Machine-learning estimates, not calculations

Pnma LaAsTe(101) on Pnma BiF3(010) by ML-predicted r2SCAN+rVV10 → work per unit area to separate the interface into two free surfaces 0.85 J/m2
hexagonal Hf(0001)/tetragonal SnO2(101) stack by ML-predicted r2SCAN+rVV10 (remark: this method failed a lab check: work of separation) → work per unit area to separate the interface into two free surfaces 6.3 J/m2